Surrogate-model predictions

According to estimated r2SCAN+rVV10, the F-43m BN(110)/P-3m1 Li2CeP2(0001) interface has a work of separation per unit area of 0.88 J m⁻².
According to estimated r2SCAN+rVV10, the Fm-3m Pb(111)/Fm-3m Ir(111) interface has a work of separation per unit area of 2.96 J m⁻².
At the estimated r2SCAN+rVV10 level, the Fm-3m Li2Se(110)/P3221 SiO2(10-11) interface shows a work of separation per unit area of 1.57 J m⁻².
At the estimated r2SCAN+rVV10 level, the Pm-3m TbMg(110)/P63/mmc Ru(0001) interface shows a work of separation per unit area of 3.69 J m⁻².
At the estimated r2SCAN+rVV10 level, the C2/m Ni3Sn4(001)/Pm-3m NdCd(110) interface shows a work of separation per unit area of 2.14 J m⁻².
According to estimated r2SCAN+rVV10, the P-6m2 ZrTe(11-20)/Im-3m K(110) interface has a work of separation per unit area of 0.61 J m⁻².
At the estimated r2SCAN+rVV10 level, Pnma P2O5(100) on Fm-3m RbBr(100) shows a work of separation per unit area of 0.16 J m⁻².
At the estimated r2SCAN+rVV10 level, the P63/mmc Ti2InN(0001)/Pnma Ni2Ge(001) interface shows a work of separation per unit area of 5.08 J m⁻².